Estimated by a model fitted to DFT

titanium disilicide (001) [Fddd] on top of cubic ZrRu(110) by ML-r2SCAN+rVV10 → work of separation 3.85 J/m²
cubic bismuth orthosilicate (110) on top of monoclinic scandium tantalate (110) by ML-r2SCAN+rVV10 → work of separation 1.28 J/m²
Pmmn Cu3Ge(001) on Fm-3m KH(100) by ML-r2SCAN+rVV10 (remark: this method failed a lab check: work of separation) → work of separation 0.85 J/m²
P63/mmc PtSb(10-10) on R-3m KPrO2(10-14) by ML-r2SCAN+rVV10 (remark: this method failed a lab check: work of separation) → work of separation 0.57 J/m²
tetragonal Ta2Ni(110) on top of tetragonal PZT 50/50 (110) [perovskite (100)] by ML-r2SCAN+rVV10 (remark: this method failed a lab check: work of separation) → work of separation 3.25 J/m²
chalcopyrite CuBS2(110) on top of orthorhombic calcium bromide (100) by ML-r2SCAN+rVV10 → work of separation 0.28 J/m²
body-centered tetragonal indium(110) on top of cubic SrPd2(110) by ML-r2SCAN+rVV10 → work of separation 2.32 J/m²
cubic TmAu(110) on top of L21 Co2FeAl(111) by ML-r2SCAN+rVV10 → work of separation 3.47 J/m²
Pnma Ca3SiO(001) on Fm-3m Tl2PtCl6(110) by ML-r2SCAN+rVV10 → work of separation 1.65 J/m²
tetragonal Zr3Ge(100) on top of C15 YPt2(110) by ML-r2SCAN+rVV10 → work of separation 3.77 J/m²
Im-3m K(110) on P42/nmc HfO2(001) by ML-r2SCAN+rVV10 (remark: this method failed a lab check: work of separation) → work of separation 0.68 J/m²
NiAs-type rhodium monotelluride (10-10) on top of cubic beryllium sulfide (110) by ML-r2SCAN+rVV10 (remark: this method failed a lab check: work of separation) → work of separation 0.25 J/m²